Machine-learning estimates, not calculations

formula & method & remark & W_sep [J/m2] \\
\hline
P-31m SrSb2O6(10-11) on P-3m1 La2O3(0001) & ML-predicted r2SCAN+rVV10 & - & 1.49 \\
P6₃/mmc La(0001)/P6₃/mmc Ru(101̄1) interface & ML-predicted r2SCAN+rVV10 & - & 3.91 \\
Pmmn Ag₃Sn(021)/Pmmn RuB₂(100) interface & ML-predicted r2SCAN+rVV10 & - & 2.48 \\
Ca(001)–α-cristobalite-structured SiO₂(101) interface & ML-predicted r2SCAN+rVV10 & this method failed a lab check: a work of adhesion's change between two substrates & 0.56 \\
Pnma GeS(001)/F4̄3m ZnTe(110) interface & ML-predicted r2SCAN+rVV10 & - & 0.28 \\
P4/mcc NbTe₄(100)/I4/mmm Sr₄As₂O(001) interface & ML-predicted r2SCAN+rVV10 & this method failed a lab check: work of separation & 0.9 \\
P6₃/mmc Sr(101̄0)/P4̄2₁m AgYTe₂(001) interface & ML-predicted r2SCAN+rVV10 & this method failed a lab check: work of separation & 0.8 \\
Fm-3m Cu(111) on F-43m ThNiSn(110) & ML-predicted r2SCAN+rVV10 & this method failed a lab check: work of separation & 2.54 \\
P6₃/mmc Sr(101̄0)/R3̄m Ba₃P₂O₈(011̄5) interface & ML-predicted r2SCAN+rVV10 & this method failed a lab check: work of separation & 0.83 \\
Pm3̄m ZrRu(100)/Pnma NiSi(001) interface & ML-predicted r2SCAN+rVV10 & - & 4.32 \\
P6₃/mmc Ru(101̄1)/Fm3̄m Ir₂P(110) interface & ML-predicted r2SCAN+rVV10 & - & 4.81 \\
Pm3̄m YAg(110)/Pm3̄m TbZn(111) interface & ML-predicted r2SCAN+rVV10 & - & 2.23 \\
Pm-3n Mo3Ga(100) on Pnma Ni2Si(001) & ML-predicted r2SCAN+rVV10 & - & 4.71 \\
R3̄m Y₂C(101̄4)/Pm3̄m TiIr₃(110) interface & ML-predicted r2SCAN+rVV10 & - & 4.44 \\
Fm-3m HoTe(100) on Pnma CoB(001) & ML-predicted r2SCAN+rVV10 & - & 2.14 \\
P6₃/mmc TiSe(101̄0)/Cmmm CdUO₄(010) interface & ML-predicted r2SCAN+rVV10 & this method failed a lab check: work of separation & 1.53 \\